According to ML-r2SCAN+rVV10, RbTa6NbSe4 (space group P3m1, trigonal) has an imaginary part of the dielectric constant due to interband transitions at 0.75 eV of 19.0. According to ML-r2SCAN+U shifted to the HSE06 gap, Fr2UInI12 (space group P-1, triclinic) has a direct absorption edge (α = 10 μm⁻¹) of 1.93 eV.